compound, space group, system, functional, remark, result
Rb2BaTa2O7, "I4/mmm, tetragonal", -, ML-r2SCAN, -, ΔHf -2.98 eV per atom
amorphous CoFeP (atomic ratio Co:Fe:P = 71:4:25), -, -, ML-r2SCAN, a learned potential made the glass, dens. 7.90 g/cc
PaCo, "P-6m2, hexagonal", -, ML-r2SCAN, -, ΔHf -0.12 eV per atom
Y4MoFe, "P4/mmm, tetragonal", -, ML-r2SCAN, -, intraband plasma frequency 2.52 eV
LaAu4Si2(010) slab, "Cmmm, orthorhombic", -, ML-r2SCAN, -, work function 4.40 eV
Ga4TiO8, "C2/m, monoclinic", Cl_O defect, ML-HSE06, further charges may be stable, (0/-) CTL above the VBM 4.16 eV
Ra2CaMoO6, "Fm-3m, cubic", "vacancy-mediated O self-diffusion, ion charge: -2, path: the easiest", ML-HSE06 on a learned potential's paths, -, migration energy ΔEm 0.97 eV
TaFeIN, "P3, trigonal", -, ML-r2SCAN, without LO-TO splitting, highest phonon wavenumber at q = 0 (without LO–TO splitting) 717 1/cm
Y2CoVN4(101) slab, "Pmmm, orthorhombic", -, an ML model of the study of adsorption in HSE06+D4 (starting from r2SCAN's structures), -, hydrogen adsorption energy E_ads at the HSE06-D4 level -1.11 eV
CaEu(OH)2Cl2, "P3m1, trigonal", -, ML-r2SCAN, -, ΔHf -2.32 eV per atom
La2MgZr, "P4/mmm, tetragonal", -, ML-r2SCAN, -, intraband plasma frequency 3.37 eV
Ag(111)/scheelite-type BaWO4(001), -, -, ML-r2SCAN+rVV10 with HSE06 band edges, -, Schottky barrier Φn 2.16 eV
Cmc21 Rb2Se3(010) on P4mm BaTiO3(100), -, -, ML-r2SCAN+rVV10 with HSE06 band edges, -, barrier height for holes going from Rb2Se3 to BaTiO3 1.82 eV
Eu2VCl6(101) slab, "P42/mnm, tetragonal", -, ML-r2SCAN+U, -, surface energy σ 0.32 J/m2
NH4LiMgF4, "Pna21, orthorhombic", -, ML-r2SCAN, -, static dielectric constant 6.14
monolayer PtSe2 on CoSi2(111), -, -, ML-r2SCAN+rVV10, -, rigid work of separation 0.71 J/m2
Y3Co4Ge4, "I-43m, cubic", -, ML-r2SCAN, -, ΔHf -0.57 eV per atom
CsLa3In2Se6(100) slab, "P-1, triclinic", from the bulk band edges, ML-HSE06, -, IP 4.49 eV
CsFeSBr2(010) slab, "P-1, triclinic", -, ML-r2SCAN, -, surface energy σ 0.08 J/m2
"tetragonal GeO2(100)/hexagonal BaAgP(10-10) heterojunction, fit 2", -, -, ML-r2SCAN+rVV10 with HSE06 band edges, -, barrier height for holes going from GeO2 to BaAgP -3.93 eV
Zn0.125Mg0.875S/ZnSe0.8125Te0.1875 on Zn0.6875Mg0.3125S(001), -, -, ML-HSE06 + SOC, this method failed a lab check, barrier height for holes going from Zn0.125Mg0.875S to ZnSe0.8125Te0.1875 -1.99 eV
potassium in tantalum at 650 K, -, -, ML-r2SCAN, -, grain boundary segregation free energy -1.76 eV
"amorphous Ge–Y–Al–O (14.1 at.% Ge, 13 at.% Y, 10 at.% Al and 62.8 at.% O)", -, -, ML-r2SCAN, a learned potential made the glass, E_form -2.94 eV per atom
H30C25Br2O5, P-1, -, ML-r2SCAN+rVV10, -, electron band mass 13.7 m_0